All values below are estimates from a machine-learned model of what the named method would give, not calculations or measurements. Some random noise has been added.

Here the association energy (> 0 is attractive) for neutral defects for a B-on-Al substitution neighboring a H-on-O substitution in theta-aluminum(III) oxide is given by ML-predicted HSE06 hybrid DFT as 1.0 eV.
ML-predicted HSE06 hybrid DFT | an Au interstitial defect next to an In vacancy defect in InGaZnO4 (P2/m, ordered alloy phase) | binding energy E_b (energy released on pairing) for neutral pair from neutral constituents | about 6.0 eV
If you need the binding energy (positive if they attract) (between neutral defects) for the Al_i-Nb_i associate in zinc-blende InP (F-43m, No. 216), ML-predicted HSE06 hybrid DFT gives 0.81 eV.
Question: For a Bi atom occupying an O lattice site next to a Se atom occupying an O lattice site in cubic Y₂O₃ (Ia3̄), what is the pair binding energy (neutral pair from neutral constituents, positive means attraction) in ML-predicted HSE06 hybrid DFT? Answer: 0.47 eV.
